Estimates, from a fitted model

Columns: ML-estimated incompressibility [GPa]; ML-estimated thermal conductivity k [W/(cm K)]; ML-estimated elastic modulus [GPa]; ML-estimated volume per atom [Å³]
FeV7 = 178 0.286 150 13.37
Os4LaGe12 (Im-3) = 145 0.0398 180 17.43
Co5Zn8 = 133 0.257 150 12.95
Rh2AgLuBaF7 = 83 0.0117 78 14.76
PbKCl3 = 20.5 0.0053 23 29.4
Ta3CeC4 = 239 0.223 380 12.57
SrEuO3 = 110 0.0334 130 15.22
SSiO4 = 26.1 0.054 59 12.85
YCr4LiO8 = 184 0.0411 200 10.40
TaSi = 217 0.253 300 15.13
HoLi3Sb2 = 45.6 0.0231 80 21.0
AlCsSiGeO6 = 54 0.0232 90 15.62
Eu7Ru3 = 30.8 0.0226 38 30.9
PdY = 92 0.476 80 21.6
K6GaCo3F15 = 50 0.0195 63 14.58
ZrBe2O4 = 189 0.072 270 9.38
CuFe4Li3Si6O20 = 107 0.0468 140 11.10
OsSe3O8 (Immm) = 35.3 0.0325 59 13.96
NiY2 (I4/mcm) = 57 0.0333 50 24.2
Ni4EuNaSb4 = 65 0.149 75 20.1
BaSeO4·2H2O = 30.6 0.0112 34 12.16
iron dinitride = 233 0.472 400 8.07
In4Bi2O9 = 117 0.0292 140 13.84
Ga4La2Y (I4/mmm) = 66 0.061 100 24.5